According to ML-DD-RSH-CAM, the point defect Sc_Mg in CuMg2AlSe4 [I-42m] (remark: further charges may be stable) has a (0/+) defect level above the top of the valence band of 2.87 eV.